Predictions of a model fitted to DFT for real and hypothetical materials.

ML-r2SCAN run on Hg7MnZr7HfO28 (P2/m) finished: lead of parallel spins over the best other order = -1 meV per magnetic atom
ML-r2SCAN run on Al4Ni12C (P4/mmm) finished: lead of parallel spins over the best other order = 2 meV per magnetic atom
ML-r2SCAN run on Co7Sc4Si (P-3m1) finished: lead of parallel spins over the best other order = 4 meV per magnetic atom
ML-r2SCAN+U run on WBi2V3O12 (P-1) finished: lead of parallel spins over the best other order = 1 meV per magnetic atom
ML-r2SCAN+U run on FeMnO2 (R-3) finished: lead of parallel spins over the best other order = -104 meV per magnetic atom
ML-r2SCAN+rVV10 run on LaNiO2F (P4mm) finished: lead of parallel spins over the best other order = -108 meV per magnetic atom
ML-r2SCAN+U run on Na3SrFe2V3O12 (R3) finished: lead of parallel spins over the best other order = -2 meV per magnetic atom
ML-r2SCAN run on Na2CuO2 (Immm) finished: lead of parallel spins over the best other order = -6 meV per magnetic atom